A machine-learned model estimated all of the following values to approximate the stated functional; they are not calculations or measurements. Some random noise has been added.

The entry for V(110) on LiTaO3(10-10) (lithium niobate structure) with H at an areal density of 8.5 nm^-2 trapped beneath the film (remark: this method failed a lab check: a work of adhesion's change between two substrates) records the ML-r2SCAN+rVV10 relaxed interfacial work of separation as 1.7 J/m2.
The ML-HSE06 binding energy (cost of moving the two defects far apart, all species neutral) for substitutional B on the Ti site as a nearest neighbour of a single Fe atom replacing Ti in rutile TiO2 is 0.6 eV.
Here the interfacial segregation energy for a single In atom replacing Si at the junction of Pd2As and Si(001) (remark: an idealized interface) is given by ML-r2SCAN as -1.7 eV.
Question: For the 1NN complex of Ti at a site normally held by Zn with the Li interstitial in InGaZnO4 (P2/m), what is the pairing energy (isolated neutral defects minus neutral pair, positive if bound) in ML-HSE06? Answer: 0.3 eV.
Using ML-HSE06, we find that the binding energy for Se substituting for Te and one N atom in place of a host Te atom on neighbouring sites in zinc-blende CdTe (remark: all defects neutral) is 0.1 eV.
The table lists the ML-HSE06 binding energy (drop in energy from two distant neutral defects to one neutral pair) for the nearest-neighbour configuration of the Co_Si substitutional defect and a single Zn atom replacing Zr in ZrSiO4 as 1.90 eV.
The ML-HSE06 number for the binding energy (drop in energy from two distant neutral defects to one neutral pair) of a pair of adjacent defects in monolayer MoSe2 comprising Zn at a site normally held by Mo and one Au atom in place of a host Mo atom is about 1.5 eV.
Next is Au(001) in contact with Pd2Si(11-21) (Fe2P structure) across an interface containing S at an areal density of 4.7 nm^-2 (remark: this method has passed no lab check, and failed one on pairs that react), where ML-r2SCAN+rVV10 puts the separation energy per unit area (after relaxation, impurity kept on the side that minimizes the energy) at about 1.27 J/m2.
Result for Pd(111) on rutile-type OsO2(110) with 6.6 atoms/nm² of Cl trapped beneath the film (remark: not checked against measurements), ML-r2SCAN level, relaxed separation work: 0.9 J/m2.
If you need the defect-pair binding energy for the nearest-neighbour configuration of the Al adatom and a single Au atom replacing Mo in monolayer MoS2 (remark: all defects neutral), ML-HSE06 gives 3.94 eV.
For the neutral-pair binding energy for the nearest-neighbour pair of the Ca-on-Cd substitution and a vacancy on the Cd sublattice in CdTe, the ML-HSE06 value is 0.2 eV.
Our ML-HSE06 estimate of the binding energy (drop in energy from two distant neutral defects to one neutral pair) for the 1NN complex of Li at an interstitial site with one vanadium atom in an interstitial position in TiO2 (P42/mnm) is 0.0 eV.
Evaluating the relaxed separation work for Pt(001) bonded to Fe2P-type Pd2Si(11-21) with Cr at a dose of 7.5e14 cm^-2 in between (remark: this method has passed no lab check, and failed one on pairs that react) with ML-r2SCAN+rVV10 gives 3.55 J/m².
For the Zn_Si substitutional defect in the interfacial region of Mg (hcp)/Si(001) (remark: an idealized interface), ML-r2SCAN gives the segregation energy (negative when the best interface site is more stable than a site inside the semiconductor) as -1.8 eV.
Method: ML-r2SCAN; property: work of separation after relaxation; structure: the Ru(0001)/MoO2(100) (tugarinovite structure) interface with 12.2 atoms/nm² of P (remark: not checked against measurements); value: about 0.31 J/m2.
Next is H on the O sublattice and the P-on-O substitution side by side in GeO2 (P3121), where ML-HSE06 puts the defect binding energy (pair and separate parts all uncharged, positive means bound) at 0.9 eV.
ML-r2SCAN predicts the segregation energy (energy change on moving the dopant from inside the semiconductor to its most stable interface site) for the Pt interstitial at the ScCo (relaxed from COD 1523971)/Si(110) interface (remark: an idealized interface) to be -2.9 eV.
The work of separation (relaxed, with the impurity staying on whichever surface gives the lower energy) for wurtzite-type ZnO(10-10) coated with Pt(111), with 0.60 ML of O at the boundary (remark: not checked against measurements), according to ML-r2SCAN, is 0.6 J/m2.
